K3ScB2O6 in P-3m1, (01-11) surface, from the bulk band edges
functional: ML-DFT (r2SCAN)
ionization energy: 3.93 eV

ScAs/Si(110) interface, with interfacial Sb
functional: ML-DFT (r2SCAN)
interface energy: 1.11 J/m²

Sc8La12Si5Te15 in P2/m
functional: ML-DFT (r2SCAN)
phonon-limited resistivity at 300 K: 61 μΩ cm

Bi(0001) on LaAlO3(10−14) (rhombohedral perovskite structure)
functional: ML-r²SCAN+rVV10 with HSE06 band edges
electron barrier: 1.85 eV

RuAl(110) on V2C(111) (ζ-Fe2N structure)
functional: ML-r²SCAN+rVV10
remark: this method failed a lab check
work of separation: 3.91 J/m²

RhTe2/Si(100) interface, with interfacial Se
functional: ML-DFT (r2SCAN)
interface energy: 0.50 J/m²

glassy Zr0.68Ta0.28Ti0.04O2.14
functional: ML-r²SCAN+rVV10
remark: a learned potential made the glass
density: 6.27 g/cm³

amorphous Mo84Ba16 oxynitride with 26% N
functional: ML-r²SCAN+rVV10
remark: a learned potential made the glass
formation energy: -2.09 eV/atom

Na6Pr2YB3O12 in P-1, V on Pr's site
functional: ML-DD-RSH-CAM
remark: further charges may be stable; 4f levels left out
transition level above valence band (+1/0): 3.02 eV

Li2RbH3O3 in Pm
functional: ML-DFT (r2SCAN)
hole mass: 6.8 m_e

Al0.7Zr0.3O1.65–Si interface
functional: ML-r²SCAN with hybrid band edges
remark: a learned potential made the glass; this method failed a lab check
electron barrier: 1.51 eV

RuFe2NbCa in Aem2, (100) surface
functional: ML-DFT (r2SCAN)
surface energy: 1.51 J/m2